Machine-learning estimates for possibly hypothetical materials (not first-principles results):

Task: estimate the ML-r2SCAN result for Mg and Li on each other's sites in Li4Mg (R-3m) (charge: 0).
Answer: close anti-site pair energy 0.03 eV

Q: What does ML-r2SCAN give for Cu and Sb on each other's sites in Ca6Sb2Cu (Immm) (charge: 0)?
A: The close anti-site pair energy is 1.17 eV.

Q: What does ML-r2SCAN give for Al/Ta site exchange in Al1 Li2 Ta1 (P4mm) (charge: 0)?
A: The close anti-site pair energy is 0.61 eV.

Q: What does ML-r2SCAN give for Al/Pt site exchange in Al3 Pt2 (P-3m1) (charge: 0)?
A: The close anti-site pair energy is 2.84 eV.

Q: What does ML-r2SCAN give for Ge/Si site exchange in ordered ZrGe1.5Si0.5 (Pmma) (charge: 0)?
A: The close anti-site pair energy is -0.02 eV.

Q: What does ML-r2SCAN give for Si/H site exchange in H1 N3 Si2 (Cmc2_1) (charge: 0)?
A: The close anti-site pair energy is 6.59 eV.

Q: What does ML-r2SCAN give for Nd/Nb site exchange in weberite-type Nd3NbO7 (Cmcm) (charge: 0)?
A: The close anti-site pair energy is 2.02 eV.

Task: estimate the ML-r2SCAN result for Mo and Y on each other's sites in Y3Mo (Fm-3m) (charge: 0).
Answer: close anti-site pair energy 1.80 eV

Q: What does ML-r2SCAN give for Hf/Zn site exchange in Ag2 Hf1 Zn1 (Fm-3m) (charge: 0)?
A: The close anti-site pair energy is 1.36 eV.

Q: What does ML-r2SCAN give for Hf and Nb on each other's sites in Nb2Hf (I4/mcm) (charge: 0)?
A: The close anti-site pair energy is 0.10 eV.

Q: What does ML-r2SCAN+U give for Y/Sc site exchange in La2 O6 Sc1 Y1 (R-3) (charge: 0)?
A: The close anti-site pair energy is 0.40 eV.

Task: estimate the ML-r2SCAN result for Ag/Rh site exchange in Ag1 O2 Rh1 (R-3m) (charge: 0).
Answer: close anti-site pair energy 3.67 eV